Within ML-RPBE, a (210)-oriented surface of radium protactinium nitride RaPa2N4 (Fd-3m) is found to have a RPBE ΔE_ads(*H) of -0.64 eV. A (100)-oriented surface of tantalum tungsten nickel boride Ta3WNi4B4 (Pmm2) was studied in ML-RPBE, where its RPBE ΔE_ads(*H) equals -0.87 eV. Within ML-RPBE, a (11-21)-oriented surface of Y-Ir-Pb compound YIrPb (P-62m) is found to have an adsorption energy of CO calculated with the RPBE functional of -1.90 eV. Within ML-RPBE, a (130)-oriented surface of titanium indium nitride Ti4InN2 (Cmcm) is found to have a RPBE ΔE_ads(*H) of -0.95 eV. Within ML-DFT-r2SCAN, a (103)-oriented surface of cerium palladium silicide CePd2Si2 (I4/mmm) is found to have a CH3 adsorption energy (r2SCAN) of 0.26 eV. Within ML-RPBE, a (111)-oriented surface of yttrium platinum selenide YPtSe (F-43m) is found to have a RPBE ΔE_ads(*C) of 3.38 eV. Within an ML model of the study of adsorption in HSE06+D4 (starting from r2SCAN's structures), a (001)-oriented surface of indium nitride In2N (P4/nmm) is found to have a H adsorption energy (HSE06+D4) of 0.02 eV. The (001) surface of Ca6Sn5 (Immm) was studied in an ML model of the study of adsorption in HSE06 (starting from r2SCAN+rVV10's structures), where its Ead of H using HSE06 equals -0.26 eV. Within an ML model of the study of adsorption in HSE06 (starting from r2SCAN+rVV10's structures), a (001)-oriented surface of Ru-Ir compound Ru2Ir (Cmcm) is found to have an Ead of S using HSE06 of -2.57 eV. A (11-26)-oriented surface of sodium barium rhodium oxide NaBa3RhO6 (R-3c) was studied in an ML model of the study of adsorption in HSE06 (starting from r2SCAN+rVV10's structures), where its Ead of S using HSE06 equals -0.64 eV. The (101) surface of Ti7Fe7In2 (I-4m2) was studied in ML-RPBE, where its RPBE ΔE_ads(*N) equals -2.09 eV. Within an ML model of the study of adsorption in HSE06 (starting from r2SCAN+rVV10's structures), a (411)-oriented surface of zirconium silver arsenide ZrAgAs2 (Pnma) is found to have a ΔE_ads(CO) at the HSE06 level of -0.76 eV. Within ML-RPBE, the (001) surface of Sr2C2O (Pnma) is found to have an adsorption energy of OH calculated with the RPBE functional of 0.02 eV. A (10-10)-oriented surface of tantalum molybdenum silicide TaMoSi (P-62m) was studied in ML-RPBE, where its RPBE ΔE_ads(*S) equals -2.82 eV. A (11-21)-oriented surface of Y-Cr-Al-Sn compound Y3CrAl3Sn2 (P-62m) was studied in ML-RPBE, where its RPBE ΔE_ads(*Cl) equals -2.26 eV. Within ML-DFT-r2SCAN, the (001) surface of NaYPt6Cu2Cr2 (Amm2) is found to have a r²SCAN ΔE_ads(H) of -0.68 eV. Within an ML model of the study of adsorption in HSE06+D4 (starting from r2SCAN's structures), Ba8Sb7O24(0001) (P3m1) is found to have a H adsorption energy (HSE06+D4) of -0.13 eV. Within ML-DFT-r2SCAN, a (110)-oriented surface of V-Fe-Pd compound VFe2Pd (P4/mmm) is found to have a r²SCAN ΔE_ads(C) of 1.34 eV. Within ML-RPBE, the (103) surface of SrCo2Ge2 (I4/mmm) is found to have a RPBE ΔE_ads(*H) of -0.06 eV. Within an ML model of the study of adsorption in HSE06 (starting from r2SCAN's structures), a (101)-oriented surface of Nb-Co-Ni compound Nb4CoNi (P4/mcc) is found to have an Ead of H using HSE06 of -1.09 eV. Within an ML model of the study of adsorption in HSE06+D4 (starting from r2SCAN's structures), the (11-21) surface of Ni3Pt3SnSi2 (P-6) is found to have an O adsorption energy (HSE06+D4) of 0.01 eV. Within ML-RPBE, a (001)-oriented surface of niobium tin germanide NbSnGe (Cmcm) is found to have a RPBE ΔE_ads(*O) of -0.14 eV. Within ML-BEEF-vdW, on RPBE's structures, the (110) surface of Fe2B (Pbcn) is found to have an E_ads(H) from BEEF-vdW of -0.48 eV. A (221)-oriented surface of Ni-Pt compound Ni5Pt3 (Cmmm) was studied in ML-RPBE, where its RPBE ΔE_ads(*H) equals -0.40 eV.